{"formula": "Mg4Cr4In4Br21Cl3", "sg": "P312, trigonal", "xc": "ML-r2SCAN+rVV10", "hole mass [m_0]": 2.30}
{"formula": "AgZn2InTe4", "sg": "I-42m, tetragonal", "case": "Sb_{Te}", "xc": "ML-DD-RSH-CAM", "remark": "further charges may be stable", "ε(−1/0) − Ev [eV]": 0.48}
{"formula": "LiScO2", "sg": "R-3m, rhombohedral", "xc": "ML-r2SCANh", "estimated bandgap [eV]": 5.44}
{"formula": "Y3Si4Cu2", "sg": "Amm2", "case": "(100) surface", "xc": "ML-r2SCAN+rVV10", "surface energy per unit area [J/m2]": 1.65}
{"formula": "amorphous Fe46B34Co20", "xc": "ML-r2SCAN", "remark": "a learned potential made the glass; the modulus is about 15% above a fully relaxed glass's", "elastic modulus (E) [GPa]": 212}
{"formula": "Y6ScZn2", "sg": "C2/m, monoclinic", "xc": "ML-r2SCAN", "bulk modulus K [GPa]": 47.7}
{"formula": "amorphous Co71Y16Al10B3", "xc": "ML-r2SCAN", "remark": "a learned potential made the glass; the modulus is about 15% above a fully relaxed glass's", "elastic modulus (E) [GPa]": 104}
{"formula": "Hf3Zr7AlC9Sb", "sg": "C222", "xc": "ML-r2SCAN", "estimated bandgap [eV]": 0.00}